Machine-learning estimates, not calculations

We ran ML-predicted r2SCAN+rVV10 on the Ni₃B(010)/Na(111) interface and found that its W_sep is 1.8 J m-2. When Mg(0001) on LaAlO3(10−14) (rhombohedral perovskite structure) is calculated with ML-predicted r2SCAN+rVV10 (remark: this method failed a lab check: a work of adhesion's change between two substrates), the W_sep is 1 J m-2. When the CoGe(100)/Rh(100) interface is calculated with ML-predicted r2SCAN+rVV10, the W_sep is 3.9 J m-2. When P63/mmc Sr(0001) on Fd-3m YRh2(110) is calculated with ML-predicted r2SCAN+rVV10, the W_sep is 2.4 J m-2. When the Pd₃Te₂(110)/Ni₃N(11-21) interface is calculated with ML-predicted r2SCAN+rVV10, the W_sep is 2.4 J m-2. When Pbcn Mo2C(101) on P63/mmc Pt2Si3(0001) is calculated with ML-predicted r2SCAN+rVV10, the W_sep is 3.7 J m-2. We ran ML-predicted r2SCAN+rVV10 on P42/mnm IrO2(110) on F-43m DyNiSb(100) (remark: this method failed a lab check: work of separation) and found that its W_sep is 3.4 J m-2. When the Cr(110)/NbB(010) interface is calculated with ML-predicted r2SCAN+rVV10, the W_sep is 3.9 J m-2. We ran ML-predicted r2SCAN+rVV10 on the PdCu₃(100)/TaC(100) interface and found that its W_sep is 2.6 J m-2. We ran ML-predicted r2SCAN+rVV10 on the CsCl(100)/CuAlTe₂(001) interface and found that its W_sep is 0.9 J m-2. When the RbNdS₂(10-14)/Ca₂SiO₄(010) interface is calculated with ML-predicted r2SCAN+rVV10, the W_sep is 0.9 J m-2. When Pnma SnSe(100) on Fm-3m BaF2(110) is calculated with ML-predicted r2SCAN+rVV10, the W_sep is 0.3 J m-2. We ran ML-predicted r2SCAN+rVV10 on La(111) on N-ended TaN(0001) (tungsten carbide structure) (remark: this method has passed no lab check, and failed one on pairs that react) and found that its W_sep is 5.2 J m-2. When the YGe(010)/Ca(110) interface is calculated with ML-predicted r2SCAN+rVV10, the W_sep is 1.5 J m-2. When the CaIn₂P₂(10-10)/BaZnF₄(010) interface is calculated with ML-predicted r2SCAN+rVV10, the W_sep is 0.4 J m-2. We ran ML-predicted r2SCAN+rVV10 on the InTe(111)/V₃S(110) interface and found that its W_sep is 1.6 J m-2. We ran ML-predicted r2SCAN+rVV10 on the NbAu₂(10-10)/ThGe(100) interface and found that its W_sep is 3.1 J m-2. When Fe(110) on IrO2(100) (rutile structure) is calculated with ML-predicted r2SCAN+rVV10 (remark: this method has passed no lab check, and failed one on pairs that react), the W_sep is 3.9 J m-2. We ran ML-predicted r2SCAN+rVV10 on the VB(010)/CuBSe₂(110) interface (remark: this method failed a lab check: work of separation) and found that its W_sep is 2.7 J m-2. We ran ML-predicted r2SCAN+rVV10 on P63/mmc Ru(0001) on I-42d AgGaSe2(101) (remark: this method failed a lab check: work of separation) and found that its W_sep is 2 J m-2. We ran ML-predicted r2SCAN+rVV10 on P4/mmm Sr2Nb5O9(001) on P6/mmm YSi2(10-10) and found that its W_sep is 1.2 J m-2. We ran ML-predicted r2SCAN+rVV10 on CuAu(101) on MoN-ended MoN(11−20) (δ-MoN structure) (remark: this method has passed no lab check, and failed one on pairs that react) and found that its W_sep is 2.8 J m-2. When the TiW(110) [bcc (110)]/InGaP₂(112) [zincblende (110)] interface is calculated with ML-predicted r2SCAN+rVV10 (remark: this method failed a lab check: work of separation), the W_sep is 3 J m-2. We ran ML-predicted r2SCAN+rVV10 on Fm-3m Yb(111) on C2/m TiO(20-1) and found that its W_sep is 1.4 J m-2. When the SmRh(110)/NbIr(100) interface is calculated with ML-predicted r2SCAN+rVV10, the W_sep is 3.8 J m-2. When P-31c Ti6O(0001) on Fm-3m Ni(100) is calculated with ML-predicted r2SCAN+rVV10, the W_sep is 5.5 J m-2. We ran ML-predicted r2SCAN+rVV10 on the Fe₂O₃(0001)/GeS(100) interface and found that its W_sep is 0.8 J m-2. When the anti-anatase-structured Mo₂N(100)/W(110) interface is calculated with ML-predicted r2SCAN+rVV10 (remark: this method has passed no lab check, and failed one on pairs that react), the W_sep is 4.5 J m-2. When the Ru₇B₃(10-10)/AcCl₃(10-10) interface is calculated with ML-predicted r2SCAN+rVV10 (remark: this method failed a lab check: work of separation), the W_sep is 1 J m-2. When the RbSmSe₂(10-14)/SrAl₄O₇(001) interface is calculated with ML-predicted r2SCAN+rVV10, the W_sep is 0.9 J m-2. We ran ML-predicted r2SCAN+rVV10 on P63/mmc Zr(10-11) on I4/mmm TiGa3(101) and found that its W_sep is 3.4 J m-2. When the HgIn(01-12)/monoclinic HfZrO₄(001) [ferroelectric hafnia (100)] interface is calculated with ML-predicted r2SCAN+rVV10 (remark: this method failed a lab check: work of separation), the W_sep is 0.6 J m-2.